Estimates for ideal, clean interfaces

surrogate r2SCAN+rVV10 run on Mo5Si3(110)/NbSb2(10-1) interface finished: interfacial work of separation = 2.27 J/m^2
surrogate r2SCAN+rVV10 run on PdCoO2(0001)/ScGe(010) interface finished: interfacial work of separation = 4.59 J/m^2